{"compound": "I4/mmm Pt2Si(112) on P63/mmc GaSe(0001)", "method": "ML-r2SCAN+rVV10 with HSE06 band edges", "remark": "this method failed a lab check", "electron injection barrier [eV]": 0.82}
{"compound": "amorphous Mg55La45 oxide", "method": "ML-r2SCAN+rVV10", "remark": "a learned potential made the glass", "E [GPa]": 94}
{"compound": "glassy Ga₀.₅₂Ge₀.₃₉As₀.₀₉", "method": "ML-r2SCAN+rVV10", "remark": "a learned potential made the glass", "E [GPa]": 77}
{"compound": "BaSr₂CaPHF₄", "space_group": "#160", "method": "ML-r²SCAN", "bulk elastic modulus [GPa]": 53}